Crystal & Space group & Case & Functional & Remark & Result \\
\hline
orthorhombic Re3Fe13 & Amm2, No. 38 & neutral vacant iron site, Fe-rich regime & ML-DFT-r2SCAN & - & formation energy 1.8 eV \\
rhombohedral Rb2LiCo3F12 & R-3m, No. 166 & - & ML-DFT-r2SCAN & - & electronic permittivity 2.6 \\
orthorhombic Mg2HfIn4 (110) & Cmmm, No. 65 & - & ML-DFT-r2SCAN & - & adsorption energy of Cl by r2SCAN -2.0 eV \\
amorphous Ti81La12B7 oxynitride with 33% N & - & - & ML-r²SCAN+rVV10 & a learned potential made the glass & Young's modulus 136 GPa \\
monoclinic Pd2Au5 & C2/c, No. 15 & - & ML-DFT-r2SCAN & - & plasma frequency 6.0 eV \\
monolayer BiOI contacted by Cu3Au (111) & - & - & ML-r²SCAN+rVV10 & - & unrelaxed work of separation 0.5 J/m² \\
P41212 TeO2(110) on I-42d AgInSe2(110) & - & - & ML-r²SCAN+rVV10 with HSE06 band edges & - & valence offset (film less substrate) -1.4 eV \\
TmTa3O9 & P21/m & (10-2) surface & ML-r²SCAN+rVV10 & - & surface energy 1.2 J/m2 \\
a-SiCN:H (20 at.% Si, 47 at.% C, 8 at.% N and 25 at.% H, 1.893 g/cm3) & - & - & ML-r²SCAN+rVV10 & a learned potential made the glass & Young's modulus 103 GPa \\
triclinic C9H8N2O7S (1-11) & P-1, No. 2 & - & ML-r²SCAN+rVV10 & - & surface energy 0.2 J/m2 \\
Fd-3m LiGa (100) on top of Fm-3m CeO2 (111) & - & - & ML-r²SCAN+rVV10 & this method failed a lab check & work of separation 1.4 J/m² \\
MnNiSc2 & C2/m & - & ML-DFT-r2SCAN & - & bulk modulus 78 GPa \\
Pnnm CuSe2 (010) on top of P6/mmm TaB2 (0001) & - & - & ML-r²SCAN+rVV10 & this method failed a lab check & work of separation 3.6 J/m² \\
Ge (100)/LuSi interface & - & - & ML-DFT-r2SCAN & - & interface energy 0.3 J/m² \\
Cccm SrGa2Te4 (010) on top of C2/m Gd3BiO3 (001) & - & - & ML-r²SCAN+rVV10 & this method failed a lab check & work of separation 0.9 J/m² \\
P4_2/mnm IrO2 (101) on top of Pm-3m NiAl (110) & - & - & ML-r²SCAN+rVV10 & this method failed a lab check & work of separation 2.9 J/m² \\
α-W & - & single calcium impurity atom & ML-DFT-r2SCAN & - & heat of solution from its element 3.9 eV \\
Ca2LaTcO4(PO4)2 & I41/amd & (100) surface & ML-DFT-r2SCAN & - & ionization energy 7.1 eV \\
C2/c SrAl4O7 (001) covered by Cmcm SrSn (010) & - & - & ML-r²SCAN+rVV10 with HSE06 band edges & this method failed a lab check & electron barrier 1.1 eV \\
triclinic C4F5IN4O2 & P-1, No. 2 & - & ML-r²SCAN+rVV10 & - & shear modulus 6 GPa \\
a-SnGeSiTe (atomic ratio Sn:Ge:Si:Te = 29:22:7:42) & - & - & ML-r²SCAN+rVV10 & a learned potential made the glass & Young's modulus 30 GPa \\
P21/m TaSe3(001) on Fm-3m CaF2(110), fit 3 & - & - & ML-r²SCAN+rVV10 with HSE06 band edges & this method failed a lab check & electron barrier 5.6 eV \\
P2/c YTaO4(001) on P63/mmc Ru(0001) & - & - & ML-r²SCAN+rVV10 & this method failed a lab check & work of separation 1.9 J/m² \\
SrAu2Sn2 & I4/mmm & Au and Sn on each other's sites, charge: 0 & ML-DFT-r2SCAN & - & energy to exchange two nearby atoms 0.7 eV \\